Learned estimates of DFT results for real and hypothetical materials (not calculations).

compound & method & interface energy [J/m²] \\
\hline
ScIr in contact with c-BN(001) & ML-r2SCAN & 3.0 \\
Ti$_{2}$Pd$_{3}$ in contact with Si(001), with interfacial In & ML-r2SCAN & 0.3 \\
ErPt$_{2}$ in contact with ZnSe(110) & ML-r2SCAN & 0.2 \\
HfB$_{2}$ in contact with β-Ga$_{2}$O$_{3}$(010) & ML-r2SCAN & 0.7 \\